Surrogate-model predictions

| formula | symmetry | case | functional | result |
|---|---|---|---|---|
| HfO2 | Pca21 | Ca on Hf's site next to interstitial H | surrogate HSE06 | E_bind (> 0 is attractive) for Ca_Hf^{2-} + H_i^{-} ⇌ (Ca_Hf-H_i)^{3-} 0.15 eV |
| diamond cubic elemental silicon | #227 | complex of the K interstitial and the F interstitial (K_i–F_i) | ML-HSE06 | E_bind (> 0 is attractive) for F_i^{-} + K_i^{+} ⇌ (F_i-K_i)^{0} 0.86 eV |
| α-aluminium oxide | #167 | complex of Nb substituting for Al and Fe substituting for Al (Nb_Al–Fe_Al) | ML-predicted HSE06 | E_bind (> 0 is attractive) for Fe_Al^{0} + Nb_Al^{+} ⇌ (Fe_Al-Nb_Al)^{+} 0.9 eV |
| α-quartz silicon(IV) oxide | #154 | complex of the Be interstitial and Ge substituting for Si (Be_i–Ge_Si) | ML-HSE06 | E_bind (> 0 is attractive) for neutral defects 1.34 eV |
| 4H-SiC | P63mc | Cl on C's site next to Cu on C's site | ML-predicted HSE06 | E_bind (> 0 is attractive) for Cl_C^{2+} + Cu_C^{-} ⇌ (Cl_C-Cu_C)^{+} 2.64 eV |
| monoclinic gallia | - | complex of the H interstitial and Si substituting for O (H_i–Si_O) | ML-predicted HSE06 | E_bind (> 0 is attractive) for neutral defects 1.49 eV |
| zinc-blende GaAs | F-43m | Mo on Ga's site next to interstitial vanadium (V, which isn't a vacancy) | ML-HSE06 | E_bind (> 0 is attractive) for Mo_Ga^{0} + vanadium_i^{+} ⇌ (Mo_Ga-vanadium_i)^{+} 0.7 eV |
| cubic diamond (carbon) | - | complex of the vanadium interstitial and substitutional N | ML-predicted HSE06 | E_bind (> 0 is attractive) for N_C^{+} + vanadium_i^{+} ⇌ (N_C-vanadium_i)^{2+} 0.6 eV |